Output of a DFT surrogate for known or invented materials:

[ML-r2SCAN] ZnTi6N3 (P21/m), (100) surface: E_vac − EF = 3.93 eV
[ML-r²SCAN+U] K6MnO4 (P63mc): conduction-band effective mass = 0.45 m0
[ML-RPBE] NbMoN(001) surface (P4/nmm): Ead of H using RPBE = -0.04 eV
[ML-r2SCAN] Na3Gd3W7O27 (P31): compression modulus = 69 GPa
[ML-HSE06+SOC] GaAs1−xPx (x = 0.125)–InxAl1−xP (x = 0.375) heterointerface grown on GaP(001) (remark: this method failed a lab check): valence band step from In0.375Al0.625P to GaAs0.875P0.125 = 0.83 eV
[ML-r²SCAN+U] TeS4O14(111) surface (P21/c), from the bulk band edges: VBM depth below vacuum = 9.06 eV
[ML-r2SCAN] GeZnAl (Fddd): plasma frequency ωp = 7.73 eV
[ML-r2SCAN] YSF (P4/nmm): compression modulus = 115 GPa
[ML-r2SCAN] AlNbO4 (F-43m), 300 K: κL (isotopically pure) = 4.1 W/mK
[an ML model of the study of adsorption in HSE06 (starting from r²SCAN+rVV10's structures)] Pt2ZnAl(100) surface (P21): E_ads(H) from HSE06 = -0.30 eV
[ML-HSE06] MnPS4 (P-1): estimated band-gap energy = 1.36 eV
[ML-r²SCAN+rVV10] Ag2HgSiTeS3 (Cm): compression modulus = 51.8 GPa
[ML-HSE06] NaTlO2 (R-3m), N on O's site (remark: further charges may be stable): transition level ε(-1/0) measured from the VBM = 1.60 eV
[ML-r2SCAN] TmAuAl2(150) surface (Cmcm): E_vac − EF = 3.92 eV
[ML-r²SCAN+rVV10] KGe3P3 (C2/m): compression modulus = 28.2 GPa
[ML-r²SCAN on a learned potential's paths] WP (P-6m2), vacancy-mediated phosphorus self-diffusion, path: the easiest: migration barrier = 1.90 eV